ML-HSE06 gives GaCa<sub>5</sub>Si<sub>3</sub>As<sub>7</sub> (space group Pc) a static dielectric constant κ of 16.0.

ML-r²SCAN gives Mo<sub>4</sub>Sr<sub>2</sub>Se<sub>5</sub>S<sub>5</sub> (space group Cc) a formation energy per atom of -1.18 eV atom⁻¹.

ML-r²SCAN with HSE06 band edges predicts that Ti<sub>2</sub>Ga in contact with 6H-SiC(000-1) (remark: this method failed a lab check) has a Φ<sub>Bn</sub> of 0.66 eV.

ML-r²SCAN+rVV10 gives CdK<sub>2</sub>SiTe<sub>4</sub> (space group I-42m) an effective mass of holes of 0.79 m_0.

ML-r²SCAN+rVV10 predicts that amorphous Ge–Si–Te–S (30 at.% Ge, 8 at.% Si, 13 at.% Te and 49 at.% S) (remark: a learned potential made the glass) has a Young's modulus of 20.5 GPa.

ML-r²SCAN predicts that LaZn<sub>5</sub> in contact with Cd<sub>2</sub>SeTe(001) has an interface energy E<sub>int</sub> of -0.46 J/m^2.

an ML model of a dielectric-dependent hybrid+SOC gives Sr<sub>0.5</sub>Pb<sub>0.5</sub>HfO<sub>3</sub>/LaAl<sub>0.25</sub>Sc<sub>0.75</sub>O<sub>3</sub> on LaScO<sub>3</sub>(001) (remark: this method failed a lab check) a valence band offset (Sr<sub>0.5</sub>Pb<sub>0.5</sub>HfO<sub>3</sub> relative to LaAl<sub>0.25</sub>Sc<sub>0.75</sub>O<sub>3</sub>) of 0.74 eV.

an ML model of the study of adsorption in HSE06 (starting from r²SCAN+rVV10's structures) gives La<sub>2</sub>SiTe (10-14) (space group R-3m) a S adsorption energy (HSE06) of -1.96 eV.

ML-r²SCAN predicts that Al and Pd on each other's sites in Ca2Pd6Al (space group Fm-3m) (charge: 0) has a formation energy of a close antisite pair of 1.59 eV.

ML-r²SCAN+rVV10 gives C<sub>2</sub>H<sub>4</sub>K<sub>2</sub>N<sub>2</sub>O<sub>5</sub> (space group P2<sub>1</sub>/c) an effective mass of holes of 14.5 m_0.

ML-r²SCAN+rVV10 gives In<sub>7</sub>ScO<sub>12</sub> (space group C2/c) a formation energy per atom of -2.15 eV atom⁻¹.

ML-r²SCAN+rVV10 with HSE06 band edges predicts that aluminum antimonide (100) (F-43m) on top of nickel bromide (0001) (R-3m) has a valence band offset (AlSb relative to NiBr<sub>2</sub>) of 1.95 eV.